Estimates for ideal, clean interfaces

When R-3m RbLuSe2(10-14) on Immm Na2PtO2(001) is calculated with ML-predicted r2SCAN+rVV10, the ideal work of separation is 0.87 J/m2. We ran ML-predicted r2SCAN+rVV10 on Pm-3m TiTc(100) on I4/m Ti5Se4(110) and found that its ideal work of separation is 2.46 J/m2. When Pm-3m TbHg(100) on a Fd-3m YNi2(110) substrate is calculated with ML-predicted r2SCAN+rVV10, the ideal work of separation is 3.24 J/m2. We ran ML-predicted r2SCAN+rVV10 on C2/c Cu6Sn5(001) on a Fm-3m Ag(100) substrate and found that its ideal work of separation is 1.89 J/m2.